ML estimates for known or invented materials

We ran ML-r2SCAN meta-GGA on Cr₄RhIn₃ (P4/mmm) and found that its universal anisotropy factor A_U is 1.20.

When a LaGa₂/c-BN(001) Schottky junction is calculated with ML-r2SCAN with HSE06 band edges (remark: this method failed a lab check), the p-type SBH is 2.60 eV.

When CuI₆N₂F₄SCl (Ima2) is calculated with ML-r2SCAN+rVV10, the longitudinal sound velocity is 2.22 km/s.

When SrZnCl₄ (I4₁/a) is calculated with ML-r2SCAN meta-GGA, the lattice contribution to the permittivity ε_latt is 4.8.

When NbWMoFe (F-43m) is calculated with ML-r2SCAN meta-GGA, the DOS at the Fermi level is 0.61 per eV per atom.

We ran ML-r2SCAN meta-GGA on Nb5AlSn3 (P63/mcm) and found that its spectral reflectance R(λ) at 450 nm is 46.5 %.

When S_{P} in CdTeP (C2) is calculated with ML-r2SCAN+rVV10 with HSE06 band edges (remark: further charges may be stable), the E_c − ε(+/0) is 0.13 eV.

When Sr₃CaGe₂O₈ (Pmn2₁) is calculated with ML-r2SCAN meta-GGA, the Θ_D is 405 K.